A fitted model's guesses:

Ba2Sr2Ga2O7 [R-3], interstitial O, at the defect's most favorable μ limit by ML-r²SCAN with HSE06 band edges (remark: further charges may be stable) → formation energy with the Fermi level at midgap 1.24 eV
PrScMoO6 [P312] by ML-r2SCAN → modulus of elasticity in shear 56 GPa
(0001) Y8TmTa7Ge8 surface [P3m1] by ML-RPBE → ΔE_H (RPBE) -0.97 eV
KEr3O4Br2 [P4/mmm] by ML-HSE06 (remark: 4f levels left out) → estimated band gap E_g 5.13 eV
Ba3Sc4O9 [R-3m], Ca at the Ba position by ML-HSE06 (remark: further charges may be stable) → (0/+) charge transition level above the VBM 0.42 eV
BL TaIrS4 by ML-r²SCAN+rVV10 (remark: this method failed a lab check) → work of separation 0.336 J m⁻²
P63/mmc Cr2AlC(0001) on Pnma ScAlO3(001) by ML-r²SCAN+rVV10 (remark: this method failed a lab check) → work of separation 2.40 J m⁻²
amorphous Ga0.28Ge0.17Se0.55 by ML-r²SCAN with HSE06's shift (remark: a learned potential made the glass; this method failed a lab check) → estimated Tauc bandgap E_g 1.42 eV
Sr15Ca4Nb8O39 [P-3c1], neutral O vacancy, O-rich by ML-r2SCAN → defect formation enthalpy ΔH_f 6.01 eV
(01-12) Ti3Pd4 surface [R-3] by ML-r²SCAN+rVV10 → surface energy 2.07 J m⁻²
(110) BaGa2SnP4 surface [I-42m], from the bulk band edges by ML-r²SCAN+rVV10 → ionization potential (IP) 4.26 eV
InTl2ThSe4 [P2/m] by ML-r²SCAN+rVV10 → hole effective mass 0.35 m₀